Task: estimate the ML model of a learned potential result for amorphous Si58Al24Y18 oxynitride with 16% N.
Answer: mass density (ρ) 3.1 g/cm³

Q: What does an ML model of a learned potential give for amorphous GaGeSe (atomic ratio Ga:Ge:Se = 9:5:86)?
A: The mass density (ρ) is 4.2 g/cm³.

Q: What does an ML model of a learned potential give for amorphous La19.6Si15.7Y3.9O48.6N12.1?
A: The mass density (ρ) is 5.0 g/cm³.

Q: What does an ML model of a learned potential give for amorphous Te19.9Al13.5Ti2.1O64.4?
A: The mass density (ρ) is 4.1 g/cm³.

Task: estimate the ML model of a learned potential result for amorphous Si32.6Y5.8O37N24.6.
Answer: mass density (ρ) 3.1 g/cm³

Q: What does an ML model of a learned potential give for amorphous Mg22.5Si21.7O35.7N20.1?
A: The mass density (ρ) is 2.8 g/cm³.

Q: What does an ML model of a learned potential give for amorphous Si21.8Y13.5Ti2.3O50.6N11.9?
A: The mass density (ρ) is 3.6 g/cm³.

Task: estimate the ML model of a learned potential result for amorphous Sr18.6Si16.2Al5.7O59.5.
Answer: mass density (ρ) 3.5 g/cm³

Q: What does an ML model of a learned potential give for Te-Sr-O-N glass (cation ratio Te:Sr = 71:29, N/(N+O) = 0.21)?
A: The mass density (ρ) is 4.6 g/cm³.

Task: estimate the ML model of a learned potential result for amorphous GeTeS (atomic ratio Ge:Te:S = 22:22:56).
Answer: mass density (ρ) 3.3 g/cm³

Task: estimate the ML model of a learned potential result for amorphous Si13.7Ta12.7La8.8O49.9N14.9.
Answer: mass density (ρ) 5.7 g/cm³

Q: What does an ML model of a learned potential give for amorphous GeSiSeS (atomic ratio Ge:Si:Se:S = 18:26:25:31)?
A: The mass density (ρ) is 2.8 g/cm³.

Task: estimate the ML model of a learned potential result for amorphous Ge28As19Si10S43.
Answer: mass density (ρ) 3.2 g/cm³

Q: What does an ML model of a learned potential give for amorphous AsSbTeSe (atomic ratio As:Sb:Te:Se = 23:10:46:21)?
A: The mass density (ρ) is 5.3 g/cm³.

Task: estimate the ML model of a learned potential result for amorphous AlGeSe (atomic ratio Al:Ge:Se = 14:23:63).
Answer: mass density (ρ) 4.0 g/cm³

Task: estimate the ML model of a learned potential result for amorphous GeSiTeSe (atomic ratio Ge:Si:Te:Se = 25:11:15:49).
Answer: mass density (ρ) 4.1 g/cm³

Q: What does an ML model of a learned potential give for amorphous Si28.3Sc5.2Mg1O65.5?
A: The mass density (ρ) is 2.4 g/cm³.

Task: estimate the ML model of a learned potential result for amorphous Ge13Ga24Te63.
Answer: mass density (ρ) 5.2 g/cm³

Task: estimate the ML model of a learned potential result for amorphous S69La31 oxide.
Answer: mass density (ρ) 3.8 g/cm³

Task: estimate the ML model of a learned potential result for amorphous Ta67Se33 oxynitride with 8% N.
Answer: mass density (ρ) 5.7 g/cm³

Task: estimate the ML model of a learned potential result for amorphous GaAsSe (atomic ratio Ga:As:Se = 10:29:61).
Answer: mass density (ρ) 4.4 g/cm³

Q: What does an ML model of a learned potential give for amorphous GeSiSbTeS (atomic ratio Ge:Si:Sb:Te:S = 5:7:4:23:61)?
A: The mass density (ρ) is 3.3 g/cm³.

Task: estimate the ML model of a learned potential result for amorphous As27Si21Te52.
Answer: mass density (ρ) 4.6 g/cm³

Task: estimate the ML model of a learned potential result for amorphous Si20.3Al13.9Ti1.4O64.3.
Answer: mass density (ρ) 2.4 g/cm³

Q: What does an ML model of a learned potential give for amorphous GaAsTe (atomic ratio Ga:As:Te = 7:19:74)?
A: The mass density (ρ) is 5.5 g/cm³.

Q: What does an ML model of a learned potential give for amorphous Si28.6Sr7.1O64.3?
A: The mass density (ρ) is 2.7 g/cm³.

Q: What does an ML model of a learned potential give for amorphous SiSbSe (atomic ratio Si:Sb:Se = 14:26:60)?
A: The mass density (ρ) is 4.4 g/cm³.

Task: estimate the ML model of a learned potential result for amorphous GeAsTeSe (atomic ratio Ge:As:Te:Se = 25:23:14:38).
Answer: mass density (ρ) 4.5 g/cm³

Q: What does an ML model of a learned potential give for amorphous Si50Al50 oxynitride with 15% N?
A: The mass density (ρ) is 2.7 g/cm³.

Q: What does an ML model of a learned potential give for amorphous Si30Sc3.8Ti1.9Ta1.9O39.4N23.1?
A: The mass density (ρ) is 3.1 g/cm³.

Q: What does an ML model of a learned potential give for amorphous Mg21.6Si14.8Ta3.6O60.1?
A: The mass density (ρ) is 3.4 g/cm³.

Task: estimate the ML model of a learned potential result for amorphous Sr21.8Si16Al3.3O58.8.
Answer: mass density (ρ) 3.7 g/cm³